Machine-learning estimates, not calculations

* body-centered cubic Nb(110)/trigonal CaMg₂Sb₂(0001): surrogate r²SCAN+rVV10 (remark: this method failed a lab check: work of separation) work of separation 1.58 J/m2
* 3C-Ag(110)/tetragonal SrGa₄(103): surrogate r²SCAN+rVV10 work of separation 1.67 J/m2
* bcc Cs(110)/cubic Laves phase LuIr₂(100): surrogate r²SCAN+rVV10 work of separation 1.27 J/m2
* Pm-3m TlBr(100) on R-3 BiI3(01-12): surrogate r²SCAN+rVV10 work of separation 0.23 J/m2
* 3C-Ag(110)/tetragonal AgGaS₂(101): surrogate r²SCAN+rVV10 (remark: this method failed a lab check: work of separation) work of separation 1.25 J/m2
* body-centered cubic W(100)/trigonal MgBe₂N₂(101̄1): surrogate r²SCAN+rVV10 (remark: this method failed a lab check: work of separation) work of separation 1.74 J/m2
* B1 LaBi(100)/tetragonal Zr₉S₂(001): surrogate r²SCAN+rVV10 work of separation 1.8 J/m2
* CsCl-type TbMg(110)/monoclinic MoO₂(100): surrogate r²SCAN+rVV10 work of separation 3.38 J/m2
* tetragonal FePt(100)/orthorhombic Rb₂ZnCl₄(001): surrogate r²SCAN+rVV10 (remark: this method failed a lab check: work of separation) work of separation 0.77 J/m2
* cubic YIr₂(110)/cubic pyrochlore Ca₂Ta₂O₇(110): surrogate r²SCAN+rVV10 (remark: this method failed a lab check: work of separation) work of separation 1.2 J/m2
* γ-Ni(100)/orthorhombic BiTaO₄(100): surrogate r²SCAN+rVV10 (remark: this method failed a lab check: work of separation) work of separation 1.92 J/m2
* face-centered cubic Pd(100)/tetragonal ZrAl₃(001): surrogate r²SCAN+rVV10 work of separation 5.91 J/m2